# ML estimates

Calculations on Y6B12Pt29Rh10 (Fmmm, no. 69) with ML-DFT (r2SCAN) yield a mean sound speed of 2.55 km/s.
With ML-DFT (r2SCAN), we obtain for Y7GaRu6Pt2 (C2/c, no. 15) a mean sound speed of 2.49 km/s.
Calculations on Mn2RuC (P63/mmc, no. 194) with ML-DFT (r2SCAN) yield a mean sound speed of 3.99 km/s.
Calculations on PtNi4Pd (F-43m, no. 216) with ML-DFT (r2SCAN) yield a mean sound speed of 3.10 km/s.
Calculations on SrC2Ga6 (Immm, no. 71) with ML-DFT (r2SCAN) yield a mean sound speed of 3.23 km/s.
Calculations on Sr2Rh3IrAs4 (P-4m2) with ML-DFT (r2SCAN) yield a mean sound speed of 2.58 km/s.
With ML-r2SCAN+rVV10, we obtain for Ba2V3Ag7Te22P6 (Cc, no. 9) a mean sound speed of 1.62 km/s.
With ML-DFT (r2SCAN), we obtain for SrPdSi (P21/c, no. 14) a mean sound speed of 2.49 km/s.
With ML-DFT (r2SCAN), we obtain for LaAuPd2Ga (I-4m2, no. 119) a mean sound speed of 1.40 km/s.
With ML-DFT (r2SCAN), we obtain for LiMg4V3O12 (I-42d) a mean sound speed of 4.62 km/s.
Calculations on NaCa7Al2TeO14 (Cm, no. 8) with ML-r2SCAN+U yield a mean sound speed of 4.29 km/s.
Calculations on Tl2SiSe3 (P212121) with ML-r2SCAN+rVV10 yield a mean sound speed of 1.29 km/s.
With ML-DFT (r2SCAN), we obtain for ordered Sc1.5In1.5Fe2P2N3 (P-6, no. 174) a mean sound speed of 3.73 km/s.
With ML-DFT (r2SCAN), we obtain for Pa2Nb3In3Os2Ru6 (P4/mmm, no. 123) a mean sound speed of 2.94 km/s.
Calculations on Sm3GdY2Ag10 (P-3m1, no. 164) with ML-DFT (r2SCAN) yield a mean sound speed of 1.76 km/s.
Calculations on Zn2Ga2S5 (P21, no. 4) with ML-DFT (r2SCAN) yield a mean sound speed of 3.13 km/s.